Properties predicted by machine learning.

Calculations on TiZn8Sn3Si4P16 in No. 160 with ML-GW (G0W0@r2SCAN) yield a predicted band gap of 1.3 eV. With ML-r2SCAN+rVV10 with HSE06 band edges, we obtain for the ML zirconium disulfide/gold(111) interface (remark: this method failed a lab check) an electron barrier of 0.3 eV. With ML-DFT-r2SCAN, we obtain for a film of largely disordered La3Mo on a-ZrO2 (remark: a learned potential made the glass) a unrelaxed work of separation of 4.2 J/m². With ML-r2SCAN+rVV10, we obtain for glassy Ta–Si–B–O (14.7 at.% Ta, 13.8 at.% Si, 2.8 at.% B and 68.7 at.% O) (remark: a learned potential made the glass) a density of 4.8 g/cm³. With ML-r2SCAN+rVV10 with HSE06 band edges, we obtain for CuZn(110)/strontium stannate (001) (orthorhombic perovskite type) an electron barrier of 0.3 eV. Calculations on Al on Ge's site in GeSe in Pnma with ML-r2SCAN+rVV10 with HSE06 band edges (remark: further charges may be stable) yield a transition level above valence band (0/-1) of 0.8 eV. With ML-r2SCAN+rVV10, we obtain for glassy Si–Hf–Al–Y–O (13.8 at.% Si, 13.8 at.% Hf, 4.5 at.% Al, 2.4 at.% Y and 65.5 at.% O) (remark: a learned potential made the glass) a Young's modulus of 101 GPa. With ML-r2SCAN+rVV10 with HSE06 band edges, we obtain for palladium(111)/gallium nitride (10−10) (wurtzite type) an electron barrier of 1.8 eV.